A fitted model's guesses (not calculations)

With ML-RPBE, we obtain for a (100)-oriented surface of AcSr (Fm3̄m, No. 225) a ΔE_COOH* (RPBE) of -2.02 eV. With an ML model of a dielectric-dependent hybrid+SOC, we obtain for β-AlGaO3/β-Ga2O3 on β-Al1.5In0.5O3(001) (remark: this method failed a lab check) a conduction-band edge of the second layer above that of the first layer of -0.92 eV. With ML-r2SCAN+rVV10, we obtain for ZrO₂(001) (P4₂/nmc) on top of Ca₃SiO(100) (Pnma) (remark: this method failed a lab check) an ideal work of separation (W_sep) of 0.92 J m⁻². With ML-r2SCAN with hybrid band edges, we obtain for the interface between amorphous Si₂Tb₂O₇ and Ge (remark: a learned potential made the glass; this method failed a lab check; 4f levels left out) a conduction band offset (insulator relative to the semiconductor) of 3.44 eV. Calculations on amorphous gallium-aluminum-arsenic-selenium (20 at.% Ga, 14 at.% Al, 18 at.% As and 48 at.% Se) with ML-r²SCAN (remark: a learned potential made the glass) yield an ε(0) of 11.5. Calculations on SbSrU (I4/mmm, No. 139) with ML-r2SCAN+rVV10 yield a K_0 of 45.3 GPa. Calculations on Al₂Ba₃P₄ (Pnma, No. 62) with ML-r2SCAN, without spin-orbit coupling, averaged at 300 K, over all directions yield an average hole effective mass of 1.37 mₑ. Calculations on amorphous La53Ta47 oxide with ML-r2SCAN+rVV10 (remark: a learned potential made the glass) yield an E of 85 GPa. With ML-r2SCAN+rVV10, we obtain for ordered Zn₀.₅Hg₀.₅P₂H₂F₁₄ (P1̄, No. 2) an estimated E_g of 5.05 eV. Calculations on CaFe₂La₂ (Cmmm, No. 65) with ML-r²SCAN yield a plasma frequency ω_p of 2.35 eV. Calculations on a (101̄0)-oriented surface of AlRb₆S₄ (P6₃mc, No. 186) with ML-r2SCAN+rVV10 yield a work function φ of 1.84 eV. Calculations on amorphous Mg₃₀.₄Zr₁₀.₄Ti₂.₆O₅₆.₅ with ML-r²SCAN (remark: a learned potential made the glass) yield an ε(0) of 15.0. With ML-r2SCAN+rVV10 with HSE06 band edges, we obtain for the 1L GaS/Re(0001) interface (remark: this method failed a lab check) a Schottky barrier height for electrons of 0.67 eV. Calculations on CuF₂O₂Zn₂ (I4/mmm, No. 139) with ML-r²SCAN yield a shear elastic modulus of 46.3 GPa. With ML-r²SCAN, we obtain for the (21-30) surface of Hf2Mo3Cr (P63/mmc) a surface energy per unit area of 2.80 J m⁻². With ML-HSE06, we obtain for the Mg_Cu defect in Cu₂KNbSe₄ (Ama2, No. 40) (remark: further charges may be stable) a charge-state transition level (0/+1) referenced to the VBM of 1.50 eV. Calculations on Ca5ScMg4 (P4/mmm) with ML-r²SCAN yield a shear elastic modulus of 15.7 GPa. Calculations on the La_In defect in AgInLa₂S₅ (Cmc2₁, No. 36) with ML-HSE06 (remark: further charges may be stable) yield a charge-state transition level (-1/0) referenced to the VBM of 1.96 eV. With ML-r²SCAN, we obtain for a (001)-oriented surface of Hf₃Sb₂ (I4/mmm, No. 139) a work function φ of 4.52 eV. Calculations on Cl₆FePt (C2/c, No. 15) with ML-r2SCAN+U+rVV10 yield a formation energy from the elements of -0.84 eV/atom. Calculations on AlBO₄V (Pnma, No. 62) with ML-r2SCAN+U yield an ε_∞ of 3.54. Calculations on Ti8Nb6Al (R-3) with ML-r²SCAN yield an estimated E_g of 0.00 eV. Calculations on MoO₄Pd (Cmcm, No. 63) with ML-r2SCAN+U yield a formation energy from the elements of -1.41 eV/atom. With ML-HSE06+SOC, we obtain for In₀.₆₈₇₅Al₀.₃₁₂₅P/GaAs₀.₃₁₂₅P₀.₆₈₇₅ on a (001) In₀.₂₅Al₀.₇₅As substrate (remark: this method failed a lab check) a conduction-band edge of the second layer above that of the first layer of -0.23 eV.